Approximate values: calculated results with some random noise added.

For reference, the approximate r²SCAN segregation energy (from the interior of In0.5Ga0.5P) for Cd_Al, Cd_Ga or Cd_In at the In0.5Al0.5P/In0.5Ga0.5P(001) interface (areal density 1.55 × 10¹⁴ cm⁻²) is about 0.07 eV.
Applied to a cubic GeTe(100)/hexagonal BeO(10-10) heterostructure, approximate r2SCAN+rVV10 with HSE06 band edges gives the conduction offset (film less substrate) as -5.13 eV.
Going by approximate PBE0, the transition level above valence band (0/-1) for Nb on Hf's site next to Y on Hf's site in monoclinic HfO2 (P21/c) should be 4.60 eV.
Turning to the (B(Mg) + N(O)) complex in magnesium oxide (MgO) (Fm-3m) (remark: B_Mg–N_O(+4) has rearranged away from the named sites; B_Mg–N_O(+4) may not be converged), the approximate r²SCAN transition level above valence band (+4/0) amounts to 0.66 eV.
Using approximate HSE, we find that the transition level above valence band (+2/0) for the (Al(Ge) + Y(Ge)) complex in α-quartz GeO2 (remark: Al_Ge–Y_Ge can rearrange into a lower defect; the host may rearrange around Al_Ge–Y_Ge(+2)) is about 0.28 eV.
The unrelaxed work of separation that approximate r²SCAN assigns to W3Rh on amorphous HfSiO4 (remark: a learned potential made the glass) is about 2.47 J/m².
With approximate r2SCAN+rVV10 with HSE06 band edges, the conduction offset (film less substrate) for a HfO2(010) [Pbca]/tetragonal KrF2(101) heterostructure is about 1.99 eV.
In approximate HSE, the migration barrier (within the (0 0 1) plane) associated with Sb migration by the interstitial mechanism in YOF (R-3m, rhombohedral, charge -1) (remark: In r2SCAN the search met a form with two or more host atoms on other elements' sites, 1.8 eV under the path's top) is about 1.88 eV.
